# Predictions of a model fitted to DFT for real and hypothetical materials (not calculations)

| Crystal | Symmetry | System | Theory | Result |
|---|---|---|---|---|
| Mn3Pd8 | C2/m | - | ML-r²SCAN | elastic modulus c66 87 GPa |
| Mg2Zn12Si7 | P-6 | - | ML-r²SCAN | imaginary part of the interband dielectric function at 0.5 eV 28 |
| YCoRu | Imma | - | ML-r²SCAN | spin polarization of the current 10 % |
| Ru2As | P4/nmm | (1 0 0) surface plane | ML-r²SCAN | tensile surface stress τ averaged over in-plane directions 1.4 N/m |